ML-r²SCAN gives CsRb$_{2}$CaF$_{5}$ (space group Immm) a formation enthalpy of -3.4 eV per atom. ML-r²SCAN gives a-HfSiO$_{4}$ covered by crystalline V$_{3}$Ta, with 4.5 O/nm² at the interface (remark: a learned potential made the glass) an unrelaxed W$_{ad}$ of 1.9 J m-2. ML-r²SCAN predicts that amorphous Si95Al5 oxynitride with 9% N (remark: a learned potential made the glass) has an estimated band gap (tail states included) of 4.4 eV. ML-r²SCAN predicts that amorphous As87Co13 oxide (remark: a learned potential made the glass) has an ε$_{s}$ of 9. ML-r²SCAN gives the zinc–germanium anti-site defect pair in Zn$_{2}$GeP$_{4}$ (space group Pnma) (charge: 0) a formation energy of a pair of neighbouring anti-site defects of 1.2 eV. ML-r2SCAN+U gives VC3O9 (space group Cc) a shear modulus μ of 19 GPa. ML-r²SCAN predicts that FeGa$_{3}$ (space group P4/mmm) has a bulk modulus B$_{0}$ of 106 GPa. ML-r²SCAN predicts that O and Se on each other's sites in La2O2Se (space group P-3m1) (charge: 0) has a formation energy of a pair of neighbouring anti-site defects of 3.3 eV. ML-r²SCAN predicts that LaGeP$_{2}$ (space group R$\bar{3}$m) has a formation enthalpy of -0.7 eV per atom. ML-r2SCAN+rVV10 predicts that EuMnSe2 (space group P41212) has an estimated band gap E$_{g}$ of 0.5 eV. ML-r2SCAN+rVV10 with HSE06 band edges predicts that Ag(001)/Bi$_{2}$O$_{3}$(010) has an electron injection barrier of 1.2 eV. ML-HSE predicts that amorphous Ge30Sb22S48 (remark: a learned potential made the glass) has an estimated energy gap excluding band tails of 1.9 eV. ML-r2SCAN+rVV10 gives amorphous Ta70B30 oxide (remark: a learned potential made the glass) a mass per unit volume of 6.2 g/cm³. ML-r2SCAN+rVV10 predicts that hexagonal Ta$_{4}$AlC$_{3}$(0001)/wurtz-stannite Cu$_{2}$CdSiSe$_{4}$(010) (remark: this method failed a lab check) has an ideal work of separation (W$_{sep}$) of 2.2 J m-2. ML-r²SCAN predicts that Fe$_{9}$ZnIn$_{2}$ (space group P4/mmm) has a shear modulus μ of 52 GPa. ML-r²SCAN predicts that Si$_{2}$SbPd$_{8}$Au$_{3}$ (space group P4/m) has a shear modulus μ of 36 GPa.